ML-r2SCAN predicts that a (112)-oriented Ti4IrTm surface (P4/mcc) has a work function φ of 3.38 eV. ML-HSE06 predicts that YAl7V24O72 (P-1) has a predicted electronic band gap of 3.94 eV. ML-r2SCAN with hybrid band edges gives an a-Ga0.8Hf0.2O1.6/ML MoSe2 gate stack (remark: a learned potential made the glass; this method failed a lab check) an electron barrier height of 0.25 eV. ML-r2SCAN gives Si28Ta7O48.1N16.9 glass (remark: a learned potential made the glass) a formation energy E_f of -2.33 eV atom⁻¹. ML-PBEsol with spin–orbit coupling predicts that ZrTaCo (P4/nmm) has a resistivity ρ at 300 K of 36.1 uOhm cm. ML-r2SCAN gives V3B2 in contact with BeTe(110) an interfacial energy γ of 1.88 J m-2. ML-HSE06 gives Sr2CaB2N4 (R-3m) a predicted electronic band gap of 3.34 eV. ML-r2SCAN+rVV10 predicts that Ca6Bi2PS (P2_1/c) has a G of 21.7 GPa. ML-r2SCAN+rVV10 with HSE06 band edges gives N on S's site in InSiS3 (C2/m) (in the growth that favours it most) (remark: further charges may be stable) a formation energy for EF in the middle of the band gap of 1.91 eV. ML-r2SCAN+U and HSE06 gives ScYO(PO4) (Pnma) an ion-clamped dielectric constant of 3.46. ML-r2SCAN predicts that a (001)-oriented Bi2Mo2O7(TeO3)2 surface (P-1) has a surface energy σ of 0.34 J m-2. ML-r2SCAN gives Ba6Ru2Se (R-3) a formation energy per atom of -0.36 eV atom⁻¹. ML-r2SCAN+rVV10 with HSE06 band edges predicts that Au2O3(110) (Fdd2) on a Gd3NbO7(010) (Cmcm) substrate (remark: 4f levels left out) has a valence band offset ΔEv (positive if lower in Gd3NbO7) of -0.25 eV. ML-r2SCAN+rVV10 with HSE06 band edges predicts that ML PdS2 contacted by PtTe (remark: this method failed a lab check) has an n-type barrier height of 0.83 eV. ML-HSE06 predicts that Li2Te·2H2O (Cmmm) has a predicted electronic band gap of 3.59 eV. ML-r2SCAN gives the (001) surface of LiLa3Zn2Ge10 (Pm) a work function φ of 3.86 eV.